{"compound": "Si3Ag4Te4SeS3", "space_group": "#12", "method": "ML-DFT-HSE06", "predicted E_gap [eV]": 1.60}